Neural-network predictions for real and hypothetical materials.

Au1 Rh1 Ru1 Zr1 in Pmmm, v<sub>Ru</sub><sup>×</sup>, Ru-rich; ML-DFT-r2SCAN; Δμ<sub>tot</sub>: 0.0 μB
Ca2 Ir3 O8 in C2/m, v<sub>Ca</sub><sup>×</sup>, Ca-rich; ML-DFT-r2SCAN; Δμ<sub>tot</sub>: 0.1 μB
Ca1 Ga1 Rh1 in Pnma, v<sub>Ga</sub><sup>×</sup>, Ga-rich; ML-DFT-r2SCAN; Δμ<sub>tot</sub>: 0.0 μB
Al6 Mg5 Mn1 in Cmmm, v<sub>Al</sub><sup>×</sup>, Al-rich; ML-DFT-r2SCAN; Δμ<sub>tot</sub>: 0.0 μB
N1 V1 in Fm-3m, Va<sub>V</sub><sup>×</sup>, V-rich; ML-DFT-r2SCAN; Δμ<sub>tot</sub>: 1.0 μB
C8H10O8 in P21/c, neutral O vacancy, O-rich; ML-DFT-r2SCAN; Δμ<sub>tot</sub>: 0.0 μB
Au1 Cr1 P1 in Pnma, v<sub>P</sub><sup>×</sup>, P-rich; ML-DFT-r2SCAN; Δμ<sub>tot</sub>: 0.7 μB
NaO(OH) in Pnma, neutral O vacancy, O-rich; ML-DFT-r2SCAN; Δμ<sub>tot</sub>: 0.0 μB